Estimated by a model fitted to DFT

{"formula": "BaMoO3(100) on ZrTe(11-20)", "xc": "surrogate r²SCAN+rVV10", "W_sep [J m-2]": 1.65}
{"formula": "Co2Al9(001) on Ti(10-10)", "xc": "surrogate r²SCAN+rVV10", "W_sep [J m-2]": 3.94}
{"formula": "ZrRu(110) on KLaTe2(10-11)", "xc": "surrogate r²SCAN+rVV10", "remark": "this method failed a lab check: work of separation", "W_sep [J m-2]": 1.18}
{"formula": "Pt3Ge2(100) on Fe(110)", "xc": "surrogate r²SCAN+rVV10", "W_sep [J m-2]": 3.74}
{"formula": "Nb2O5(110) with a Zn(0001) overlayer", "xc": "surrogate r²SCAN+rVV10", "remark": "this method failed a lab check: a work of adhesion's change between two substrates", "W_sep [J m-2]": 0.68}
{"formula": "Sr3P2O8(01-12) on NiSi3P4(102)", "xc": "surrogate r²SCAN+rVV10", "W_sep [J m-2]": 0.85}
{"formula": "HoRh(110) on LaSF(001)", "xc": "surrogate r²SCAN+rVV10", "remark": "this method failed a lab check: work of separation", "W_sep [J m-2]": 1.58}
{"formula": "Pnma NiSi(001) on Fm-3m Ir(110)", "xc": "surrogate r²SCAN+rVV10", "W_sep [J m-2]": 4.85}
{"formula": "TmIn3(111) on TiRe(100)", "xc": "surrogate r²SCAN+rVV10", "W_sep [J m-2]": 3.38}
{"formula": "Sr2TiO4(001) with a Cu(001) overlayer", "xc": "surrogate r²SCAN+rVV10", "remark": "this method failed a lab check: a work of adhesion's change between two substrates", "W_sep [J m-2]": 1.07}
{"formula": "Ta3Al2C(100) on CdAs2O6(10-12)", "xc": "surrogate r²SCAN+rVV10", "remark": "this method failed a lab check: work of separation", "W_sep [J m-2]": 2.96}
{"formula": "YZn(110) on Ca3Ti2O7(110)", "xc": "surrogate r²SCAN+rVV10", "remark": "this method failed a lab check: work of separation", "W_sep [J m-2]": 1.47}